Estimates, from a fitted model

For each compound: ML-estimated energy gap [eV]; ML-estimated energy of formation [eV atom⁻¹]; ML-estimated highest phonon frequency [cm⁻¹]; ML-estimated characteristic Debye temperature [K]
LiZnAsO₄: 4.89 -1.90 893 380
HC₃Se₃Cl: 2.15 0.27 2672 160
Cu₀.₄₁₁₆Ag₀.₀₀₈₄Bi₂Se₃: 0.63 -0.33 180 160
Na₂Hg₃Si₂Se₈: 2.27 -0.60 458 160
TiHCu₂AsO₇: 2.65 -1.66 1695 420
GaAs₀.₁₈N₀.₈₂: 2.07 -0.56 652 540
InB₅O₁₀H₁.₈Li₀.₂: 5.17 -2.32 2493 550
Pb₀.₈₉Ge₀.₁₁S: 0.93 -0.48 192 180